ML estimates for possibly hypothetical materials (not calculations)

When amorphous Sb14Bi81Ag5 is calculated with ML-r2SCAN with HSE06's shift (remark: a learned potential made the glass; this method failed a lab check), the estimated Tauc optical gap is 0.68 eV. When silicon gallium aluminum oxynitride glass (Ga/(Si+Ga+Al) = 0.1, Al/(Si+Ga+Al) = 0.08, N/(N+O) = 0.6) is calculated with ML-r2SCAN with HSE06's shift (remark: a learned potential made the glass; this method failed a lab check), the estimated Tauc optical gap is 4.64 eV.